These calculated values have been blurred a little, so none is exact

approximate HSE predicts that the H-O pair (H_i–O_i) in monoclinic hafnium dioxide (P21/c) has a (2+/+) defect level below the bottom of the conduction band of 4.99 eV.